Estimates for ideal, clean interfaces

Compound, Functional, Remark, Result
cubic nickel disilicide (111) covered by cubic lead(100), ML-r²SCAN+rVV10, -, separation work 1.3 J m⁻²
monoclinic strontium dialuminate (100) covered by orthorhombic tin sesquisulfide (001), ML-r²SCAN+rVV10, -, separation work 0.49 J m⁻²
Fm-3m CaO(100) on I41/a SrZnF4(001), ML-r²SCAN+rVV10, -, separation work 0.93 J m⁻²
cubic rhodium(110) covered by cubic radium(100), ML-r²SCAN+rVV10, -, separation work 2.53 J m⁻²
rhombohedral aluminum fluoride (011̄2) covered by rhombohedral gallium oxide (101̄1), ML-r²SCAN+rVV10, -, separation work 1.04 J m⁻²
cubic rubidium sulfide (110) covered by hexagonal Ti₂GaC(0001), ML-r²SCAN+rVV10, this method failed a lab check: work of separation, separation work 1.24 J m⁻²
Ca(001) on Nb-ended NbB2(0001) (aluminium diboride structure), ML-r²SCAN+rVV10, "this method has passed no lab check, and failed one on pairs that react", ideal work of separation (W_sep) 2.03 J m⁻²
monoclinic hafnium triselenide (101) covered by orthorhombic cobalt monoboride (110), ML-r²SCAN+rVV10, this method failed a lab check: work of separation, separation work 1.78 J m⁻²